Calculated results with some random noise added

[approximate HSE06 hybrid DFT] zinc-blende GaAs (space group F-43m), N on As's site next to Si on Ga's site: complex binding energy (isolated defects minus complex) for Fermi level at the valence band maximum = -0.16 eV
[approximate HSE06 hybrid DFT] monoclinic HfO2, Y replacing Hf neighboring C replacing O: (−3/−2) defect level above the top of the valence band = 3.74 eV
[approximate HSE06 hybrid DFT] alpha-quartz SiO2, interstitial H atom neighboring Sn replacing Si: complex binding energy (isolated defects minus complex) for Sn_Si⁰ + H_i⁻¹ -> (Sn_Si-H_i)⁻¹ = 2.3 eV
[approximate HSE06 hybrid DFT] α-GaN, interstitial F atom neighboring Be replacing Ga (remark: Be_Ga–F_i(+1) can rearrange into a lower defect; Be_Ga–F_i can rearrange into a lower defect; F_i can rearrange into a lower defect): complex binding energy (isolated defects minus complex) for Be_Ga⁰ + F_i⁺¹ -> (Be_Ga-F_i)⁺¹ = 1.23 eV
[approximate HSE06 hybrid DFT] 3C-SiC (space group F-43m), B on Si's site next to P on Si's site: complex binding energy (isolated defects minus complex) for B_Si⁻¹ + P_Si⁺¹ -> (B_Si-P_Si)⁰ = 0.35 eV
[approximate HSE06 hybrid DFT] In2O3 (space group Ia-3, no. 206), migration of the Zn interstitial, bixbyite, q = +2: three-dimensional migration energy = 0.58 eV
[approximate HSE06 hybrid DFT] w-AlN, N-site vacancy neighboring C replacing N: (−1/0) defect level above the top of the valence band = 4.73 eV
[approximate HSE06 hybrid DFT] beta-Si3N4 (space group P63/m), B on Si's site next to C on N's site: (−2/−1) defect level below the bottom of the conduction band = 2.48 eV
[approximate HSE06 hybrid DFT] c-Si, interstitial Co atom neighboring Zn at a substitutional site: complex binding energy (isolated defects minus complex) for neutral defects = 1.59 eV
[approximate HSE06 hybrid DFT] monoclinic ZrO2 (space group P21/c), Cl on O's site next to Mg on Zr's site: complex binding energy (isolated defects minus complex) for Cl_O⁺¹ + Mg_Zr⁻² -> (Cl_O-Mg_Zr)⁻¹ = 1.79 eV
[approximate HSE06 hybrid DFT] C (space group Fd-3m, no. 227), interstitial H atom neighboring the vacancy: (0/+1) defect level above the top of the valence band = 0.68 eV
[approximate HSE06 hybrid DFT] ordered Hf0.5Zr0.5O2 (space group Pc, no. 7), Si replacing Hf neighboring Ga replacing Hf, an ordered alloy (remark: some electrons of Ga_Hf–Si_Hf(-3) may be the host's own): (−3/−1) defect level above the top of the valence band = 4.98 eV